Estimates, from a fitted model

# ML-estimated band gap [electron volts]
Sb1.2Ru0.8MoO6 is 1.29
Cs2SnBr1.66Cl4.34 is 3.90
DyInS3 is 1.85
CsMo2S8Sc is 1.66
RbLa2YTi2O9 is 3.78
CsO8SbSe2 is 4.03
Mg2.31Ca0.69N2 is 3.17
Ga8In4Ni3S21 is 2.16
CoLa2MoO6 is 0.38
Pr6Eu2Mo2Cl6O15 is 2.30
AlBaH4SiTm is 1.30
Ba2Mn0.9Cu0.1Ag1.86Se2O2 is 1.25
AgAsRb2S4 is 2.16
MgPb2Cd0.1W0.9O6 is 3.20
Ge7Na12SbSe3Te15 is 1.20
Hf1.7Ta0.3N3.03O0.12 is 1.79
BiKTe2 (P-3m1, #164) is 0.58
BiCl9Cs2Se is 2.88
Cu0.96Zn0.04RhO2 is 1.97
As4Al4Si18.4Pt0.6 is 1.09
Ag3SnSb0.02P6.98 is 0.99
Sn0.08Ge0.92S is 1.53
CaClO2Sb is 3.78
PbSe0.05S0.95 is 0.45